Source of all values: a machine-learned model estimating the named method's output, not calculations or measurements. Some random noise has been added.

With exchange and correlation described by ML-estimated HSE06, the binding energy for the 1NN complex of Br on the O sublattice with Li on the Sc sublattice in bixbyite Sc2O3 (remark: all defects neutral) is 6.1 eV.
In the ML-estimated HSE06 description of polar orthorhombic HfO2 with an extra Nb atom between lattice sites sitting right next to interstitial Pd (remark: all defects neutral), the binding energy is 1.55 eV.
ML-estimated HSE06 pair binding energy for the Ag_Ge substitutional defect paired with a substitutional Si atom at nearest-neighbour distance in germanium (remark: all defects neutral): -0.1 eV.
The ML-estimated HSE06 value of the association energy (energy released on pairing, with all species neutral) for a complex of the Ru interstitial and a single Li interstitial at nearest-neighbour separation in quartz-type GeO2 is 1.0 eV.
ML-estimated HSE06 | one Pt atom in an interstitial position and one Ni atom in an interstitial position on neighbouring sites in Ge (remark: all defects neutral) | pair binding energy | about 0.8 eV
Question: For the vacancy-dopant cluster Te3CV in Ge, what is the vacancy-dopant cluster binding energy (amount by which the neutral cluster lies below all its isolated neutral parts) in ML-estimated HSE06? Answer: 7.4 eV.
For the interface segregation energy (referenced to the dopant inside the semiconductor, negative if the best interface site attracts it) of substitutional Sn at the interface between Y and Si(110) (remark: an idealized interface), ML-estimated r2SCAN yields -0.2 eV.
Next is W-ended W2B(001) (CuAl2 structure) covered first with S at 1/3 monolayer coverage and then with Pd(001) (remark: not checked against measurements), where ML-estimated r2SCAN puts the relaxed film-substrate work of separation at 2.2 J/m².
ML-estimated HSE06 puts the binding energy (cost of moving the two defects far apart, all species neutral) for a single B interstitial and Na at an interstitial site side by side in zinc-blende InP at 1.4 eV.
We consider an interstitial Mo atom sitting between the amorphous Zr0.7La0.3O1.85 film and the Si(001) surface (remark: an idealized interface; a learned potential made the glass), for which the ML-estimated r2SCAN interfacial segregation energy (energy at the preferred interface site, taking the semiconductor interior as zero) is about -0.2 eV.
When Au substituting for Si and the vanadium interstitial side by side in SiGe (F-43m) is treated with ML-estimated HSE06, the binding energy (energy released when two neutral defects form a neutral pair) is 1.8 eV.
When substitutional Sb on the O site with the Li interstitial as its nearest neighbour in quartz-type GeO2 is treated with ML-estimated HSE06, the defect-pair binding energy (all species neutral, positive for attraction) is 1.69 eV.
For the work of adhesion (energy per area to part the interface into relaxed surfaces, leaving the impurity where the energy is lower) of AlN(11-20) (wurtzite structure) covered first with 3.7e14 atoms/cm² of Zr and then with Li(110) (remark: not checked against measurements), ML-estimated r2SCAN yields about 1.9 J/m2.
In this work, the defect-pair binding energy (all species neutral, positive for attraction) for the Au_i defect captured by the V_Ge defect in SiGe, ordered as zinc blende (the real alloy is random) at the ML-estimated HSE06 level is 3.4 eV.
